# Values estimated by a neural network for possibly hypothetical materials

Calculations on PbGeTeSe [Cm] with ML-r²SCAN+rVV10 (remark: without LO-TO splitting) yield an ω_max(Γ) of 165 cm^-1.
With ML-r²SCAN, we obtain for La2MoO6 [I4_1/acd] a high-frequency dielectric constant of 4.16.
Calculations on NiAl (110) in contact with MoC (10−11) (tungsten carbide structure) with ML-r²SCAN+rVV10 (remark: this method failed a lab check) yield a separation work of 3.22 J/m².
Calculations on Fm-3m TiN(100) on Pmc21 ScAlN2(010) [wurtzite (10-10)] with ML-r²SCAN+rVV10 with HSE06 band edges (remark: this method failed a lab check) yield an electron Schottky barrier of 1.77 eV.
Calculations on Pm-3m SrTl(110) on Fm-3m Na2Se(110) with ML-r²SCAN+rVV10 with HSE06 band edges (remark: this method failed a lab check) yield an electron Schottky barrier of 0.31 eV.
Calculations on amorphous As40S48Se12 with ML-r²SCAN+D3 (remark: a learned potential made the glass) yield an energy of formation of -0.04 eV per atom.
Calculations on GePtAuBiAg [P2_1/m] with ML-r²SCAN+rVV10 yield a plasma energy ħω_p of 4.64 eV.
Calculations on Ba3In2Al7 [R-3m] with ML-r²SCAN yield a plasma energy ħω_p of 4.28 eV.
Calculations on ZrNiP [P-62m] with ML-r²SCAN yield a modulus of rigidity of 92 GPa.
With ML-r²SCAN+U, we obtain for LaIn3(LuO3)4 [R32] (calculated at 300 K) a lattice thermal conductivity κ_pure of isotopically pure material of 4.6 W/m-K.
Calculations on Sr29Ac2O32 [C2/m] with ML-r²SCAN yield a predicted band gap of 3.58 eV.
Calculations on Sr10Sc3VGa12O34 [P2_1/c] with ML-r²SCAN yield a hole effective mass m_p* of 40 m_e.
With ML-r²SCAN, we obtain for a neutral Fe vacancy in RbFe4B2P [I4/mcm] (Fe-rich) a defect formation enthalpy ΔH_f of 1.34 eV.
Calculations on Au on Nb's site in AuNbS3 [Pnma] with ML-r²SCAN with HSE06 band edges (remark: further charges may be stable) yield a transition level ε(+/0) measured from the VBM of 0.25 eV.
Calculations on ZrNiS4O15 [Pbca] with ML-r²SCAN yield a high-frequency dielectric constant of 2.84.
Calculations on Si8Sn7Se [R3m] with ML-r²SCAN+rVV10 yield an E_form of 0.07 eV per atom.